{"formula": "C14H18Cl4O2", "sg": "P-1, triclinic", "xc": "ML-HSE06", "estimated band-gap energy (incl. SOC) [eV]": 4.04}
{"formula": "SrSnI4", "sg": "C2/m, monoclinic", "xc": "ML-HSE06", "estimated band-gap energy (incl. SOC) [eV]": 2.68}
{"formula": "SrCa3Nb2TeO12", "sg": "R3m, rhombohedral", "xc": "ML-r2SCAN", "estimated band-gap energy (incl. SOC) [eV]": 3.23}
{"formula": "RaBiIrO6", "sg": "P312, trigonal", "xc": "ML-r2SCAN", "estimated band-gap energy (incl. SOC) [eV]": 0.05}
{"formula": "MgMoPdAu", "sg": "F-43m, cubic", "xc": "ML-r2SCAN", "estimated band-gap energy (incl. SOC) [eV]": 0.00}
{"formula": "Ba2Bi2Se2Te3", "sg": "C2/m, monoclinic", "xc": "ML-HSE06", "estimated band-gap energy (incl. SOC) [eV]": 0.50}
{"formula": "Hf2NiGe", "sg": "P21/m, monoclinic", "xc": "ML-r2SCAN", "estimated band-gap energy (incl. SOC) [eV]": 0.00}
{"formula": "ordered Pa2I0.4Cl0.6N3", "sg": "R3m, rhombohedral", "xc": "ML-r²SCAN+rVV10", "estimated band-gap energy (incl. SOC) [eV]": 1.15}
{"formula": "GeTaN3", "sg": "Pnma", "xc": "ML-HSE06", "estimated band-gap energy (incl. SOC) [eV]": 2.08}
{"formula": "NbGa3BiAsO10", "sg": "P21/m, monoclinic", "xc": "ML-HSE06", "estimated band-gap energy (incl. SOC) [eV]": 3.77}
{"formula": "ordered Li3Te0.5SeS0.5Au", "sg": "I213, cubic", "xc": "ML-HSE06", "estimated band-gap energy (incl. SOC) [eV]": 2.22}
{"formula": "PbNiOsO5", "sg": "C2/c, monoclinic", "xc": "ML-r2SCAN", "estimated band-gap energy (incl. SOC) [eV]": 0.08}
{"formula": "Ba3PN", "sg": "Pm-3m", "xc": "ML-HSE06", "estimated band-gap energy (incl. SOC) [eV]": 0.66}
{"formula": "Zn3I2Br2ClF", "sg": "P1, triclinic", "xc": "ML-r²SCAN+rVV10", "estimated band-gap energy (incl. SOC) [eV]": 3.19}
{"formula": "CaCu2LiS4", "sg": "I222, orthorhombic", "xc": "ML-HSE06", "estimated band-gap energy (incl. SOC) [eV]": 0.17}
{"formula": "SrGa2Cr2O7", "sg": "R32", "xc": "ML-HSE06", "estimated band-gap energy (incl. SOC) [eV]": 4.45}
{"formula": "Cs4Nb3SbS4O24", "sg": "Pna21, orthorhombic", "xc": "ML-r2SCAN", "estimated band-gap energy (incl. SOC) [eV]": 3.42}
{"formula": "Ba2Cr3Ga4Au3", "sg": "C2/c, monoclinic", "xc": "ML-r2SCAN", "estimated band-gap energy (incl. SOC) [eV]": 0.00}
{"formula": "CaLa2Zr4Sn3", "sg": "P-4m2, tetragonal", "xc": "ML-r2SCAN", "estimated band-gap energy (incl. SOC) [eV]": 0.00}
{"formula": "Y6Mn8Co5As12Ir15", "sg": "P-4m2, tetragonal", "xc": "ML-r2SCAN", "estimated band-gap energy (incl. SOC) [eV]": 0.00}
{"formula": "WMgSi4", "sg": "P4/mmm, tetragonal", "xc": "ML-r2SCAN", "estimated band-gap energy (incl. SOC) [eV]": 0.00}
{"formula": "U8AlSi8Pd7", "sg": "I-42m, tetragonal", "xc": "ML-r2SCAN", "estimated band-gap energy (incl. SOC) [eV]": 0.00}
{"formula": "Li2CdSnS4", "sg": "I-42m", "xc": "ML-HSE06", "estimated band-gap energy (incl. SOC) [eV]": 3.05}
{"formula": "Pd12GaBi3", "sg": "P4/mmm, tetragonal", "xc": "ML-r2SCAN", "estimated band-gap energy (incl. SOC) [eV]": 0.00}